| crystal | space group | functional | solar absorptance αs (opaque) [%] |
|---|---|---|---|
| NbCo4Zn | F-43m | ML-r2SCAN meta-GGA | 37.3 |